Predictions of a model fitted to DFT for real and hypothetical materials

With an ML model of the study of a defect (r2SCAN+rVV10, against HSE06's band edges), we obtain for an interstitial hydrogen atom (H_{i}) in tungsten selenide WSe2 [P63/mmc] (remark: further charges may be stable) a defect formation energy E_f (E_F at midgap, most favorable chemical potentials) of 1.71 eV.